Approximate values: calculated results with some random noise added.

The approximate r2SCAN result for the ΔEm ([0 0 1] direction) of migration of the H interstitial in rutile GeO2 (singly positive) is about 0.43 eV.
We report the approximate HSE06 band offset shift (Si0.5Ge0.5 − Si) for N in place of Ge or Si at the interface of Si0.5Ge0.5 on Si(001) (1.69×10¹⁴ per cm²) (remark: another sort of site lies lower; the alloy is an ordered stand-in) as 0.0 eV.
According to approximate HSE06, the association energy (positive means attraction) for Si_Hf^1+ + Si_Hf^1+ → (Si_Hf-Si_Hf)^2+ for Si on Hf's site next to Si on Hf's site in HfO2 (Pca21) (remark: the host may rearrange around Si_Hf–Si_Hf(+2)) equals about 1.1 eV.
Approximate HSE06 predicts the band offset shift (In0.5Al0.5As − In0.5Ga0.5As) for Bi in place of As at the interface of In0.5Al0.5As on In0.5Ga0.5As(001) (1.44×10¹⁴ per cm²) to be 0.0 eV.
Approximate r2SCAN puts the association energy (positive means attraction) for C_Si^0 + V_Si^2- → (C_Si-V_Si)^2- for a pair made of a C atom occupying a Si lattice site and the Si vacancy in zinc blende Si0.5Ge0.5 (compositionally ordered alloy) (remark: C_Si–v_Si(-2) can rearrange into a lower defect; C_Si–v_Si can rearrange into a lower defect; C_Si(0) can rearrange into a lower defect) at 0.38 eV.
Entry for a pair made of a Hf atom occupying a Si lattice site and a native O interstitial in alpha-quartz SiO2: approximate PBE0 association energy (positive means attraction) for Hf_Si^0 + O_i^0 → (Hf_Si-O_i)^0 = 0.07 eV.
At the approximate HSE06 with spin–orbit coupling level, the conduction band offset ΔEc (positive if lower in ZnS0.0625Se0.9375) for ZnS0.0625Se0.9375/Zn0.4375Cd0.5625S on GaAs(001) is about -0.51 eV.
Question: For the copper interstitial at the interface between Al0.25Ga0.75N and the GaN(0001) substrate (sheet concentration of 2.85×10¹⁴ atoms/cm²), what is the interstitial energy in the GaN interior with respect to the main interface site in approximate HSE06? Answer: 0.02 eV.
Estimated barrier height ΦBn for CoGa3 on Ge(100) (remark: this method failed its lab check) (approximate r2SCAN with HSE06 band edges): 0.6 eV.
The approximate r2SCAN migration barrier within the (1 0 0) plane for Pd migration by the interstitial mechanism in ZrO2 (P21/c, monoclinic, charge 0) is about 2.4 eV.
The short answer is that the approximate HSE06 association energy (positive means attraction) for neutral defects for a pair made of a P atom occupying a S lattice site and interstitial H in 2H-MoS2 (P63/mmc) is 3.39 eV.
